* Pt4Ir (space group R-3m), (11-20)-oriented surface: ML-r2SCAN E_surf 2.05 J/m^2
* copper(II) tantalate (CuTa2O6) (space group P-1), neutral Vac(O) defect, O-rich: ML-r2SCAN energy of formation 3.84 eV
* LaLuO3/Ba0.5Pb0.5ZrO3 on Ba0.5Pb0.5Zr0.5Sn0.5O3(001): an ML model of a dielectric-dependent hybrid + spin-orbit coupling (remark: this method failed a lab check) conduction band offset (Ba0.5Pb0.5ZrO3 relative to LaLuO3) -2.17 eV
* SeSi2As3 (space group C2/m): ML-r²SCAN+rVV10 E_f -0.14 eV per atom
* BaLa2In3 (space group P4/mmm): ML-r2SCAN E_f -0.60 eV per atom
* Ca2Y2Ga2SnGeO12 (space group Pc): ML-r²SCAN+rVV10 effective mass of a hole (m*h) 3.6 m_0
* Y8Ga3Bi3O19 (space group P-1): ML-r2SCAN effective mass of a hole (m*h) 1.69 m_0
* RbNd3PAuS5 (space group C2/c), (001) surface: ML-r²SCAN+rVV10 (remark: 4f levels left out) valence band maximum below the vacuum level 3.99 eV
* C14H17ZrO2 (space group P2_1): ML-r²SCAN+rVV10 estimated electronic band gap 1.90 eV
* GdAgTe2 (space group P-42_1m): ML-r²SCAN+rVV10 me* 0.72 m_0
* Ca3Al6AuO4 (space group Pm-3m): ML-r2SCAN estimated electronic band gap 0.00 eV
* C9H11Cd2NO13 (space group P-1): ML-r²SCAN+rVV10 E_f -0.91 eV per atom
* amorphous Ge32Si18Se50: ML-r²SCAN+D3 (remark: a learned potential made the glass) E_form -0.16 eV per atom
* AgAu4As2Al (space group P4/mmm): ML-r²SCAN+rVV10 incompressibility 116 GPa
* a-ZrO2 with a crystalline Zr3WC4 metal gate: ML-r2SCAN (remark: a learned potential made the glass; this method failed a lab check) effective work function (EWF) 3.96 eV
* LiAgBeSiS4 (space group I-4): ML-r2SCAN incompressibility 66 GPa